Estimated by a model fitted to DFT

crystal  symmetry  case  functional  migration barrier [eV]
Ir  No. 225  Va_Ir-mediated Be_Ir diffusion, fcc  ML-r2SCAN  1.81
TiSi2  No. 70  Va_Si-mediated Zn_Si diffusion, C54  ML-estimated r2SCAN  1.09
Ge  No. 227  tungsten diffusing interstitially, diamond-cubic, charge state +2  surrogate r2SCAN  1.22
Al2O3  No. 167  Va_O-mediated C_O diffusion, corundum, charge state +2  surrogate r2SCAN  2.58
SnO  No. 129  arsenic diffusing interstitially, tetragonal, charge state +1  ML-estimated r2SCAN  0.91
GaP  No. 216  Va_P-mediated C_P diffusion, zinc-blende, charge state 0  surrogate r2SCAN  2.62
SiC  No. 216  calcium diffusing interstitially, 3C, charge state +2  surrogate r2SCAN  2.25
ZnS  No. 216  Va_Zn-mediated Sb_Zn diffusion, zinc-blende, charge state -1  ML-r2SCAN  1.64
ZrO2  P42/nmc  Y migration by the interstitial mechanism, tetragonal, charge +3  ML-estimated r2SCAN  2.37
Ag  No. 225  Va_Ag-mediated In_Ag diffusion, fcc  ML-predicted r2SCAN  0.68
GaSb  F-43m  P migration by the vacancy mechanism, zinc-blende, on Ga's site, paired with a vacancy of Ga, charge -1  ML-r2SCAN  1.99
LiTaO3  R3c  Co migration by the interstitial mechanism, rhombohedral, charge +2  ML-predicted HSE06  1.9
HfO2  No. 29  Va_Hf-mediated Cd_Hf diffusion, polar orthorhombic, charge state -6  ML-predicted HSE06  2.42
AlAs  No. 216  oxygen diffusing interstitially, zinc-blende, charge state -2  estimated r2SCAN  2.04
Sc2O3  Ia-3  Cl migration by the vacancy mechanism, bixbyite, on O's site, paired with a vacancy of O, charge +1  ML-r2SCAN  2.96
Si  No. 227  cadmium diffusing interstitially, diamond-cubic, charge state +2  surrogate r2SCAN  0.51
BeO  No. 186  Va_O-mediated Br_O diffusion, wurtzite, charge state +1  ML-estimated HSE06  5.29
In2O3  No. 206  Va_In-mediated Lu_In diffusion, bixbyite, charge state -3  ML-predicted HSE06  2.52
TiO2  No. 141  zinc diffusing interstitially, anatase, charge state +3  ML-predicted HSE06  1.05
Si2N2O  Cmc21  vanadium migration by the interstitial mechanism, orthorhombic, charge +3  ML-estimated HSE06  0.81
YF3  No. 62  tin diffusing interstitially, orthorhombic, charge state 0  estimated r2SCAN  0.68
ZnO  P63mc  Ni migration by the interstitial mechanism, wurtzite, charge +1  estimated HSE06  0.4
WS2  No. 194  palladium diffusing interstitially, bulk 2H, charge state +2  surrogate r2SCAN  1.11
TaC  No. 225  Va_C-mediated Ni_C diffusion, rock-salt  ML-predicted r2SCAN  3.99
InP  No. 216  scandium diffusing interstitially, zinc-blende, charge state +1  surrogate r2SCAN  1.19
SiO2  P3221  Fe migration by the interstitial mechanism, α-quartz, charge +3  ML-predicted r2SCAN  0.24
GeO2  P3121  Lu migration by the interstitial mechanism, α-quartz, charge +3  ML-predicted r2SCAN  0.66
SiGe  F-43m  Co migration by the interstitial mechanism, ordered zinc-blende, charge +1  ML-predicted HSE06  0.63
Cu2O  No. 224  boron diffusing interstitially, cuprite, charge state +3  surrogate r2SCAN  1.03
MgO  Fm-3m  Ni migration by the interstitial mechanism, rock-salt, charge +1  ML-predicted HSE06  0.27
CoSi2  No. 225  Va_Si-mediated Cu_Si diffusion, fluorite-type  ML-predicted r2SCAN  1.68
WSe2  No. 194  hydrogen diffusing interstitially, bulk 2H, charge state -1  ML-estimated r2SCAN  0.87